ML-r²SCAN predicts that B2CaO6Si (space group R-3, rhombohedral) has a mass per unit volume of 3.25 g/cm3.